Machine-learning estimates, not calculations

ML-predicted HSE06 hybrid DFT gives the complex formed by Fe substituting for Si and In substituting for Si in 4H-carborundum [P6_3mc, no. 186] a binding energy (positive if they attract) (Fermi level at the valence band's top) of 0.51 eV.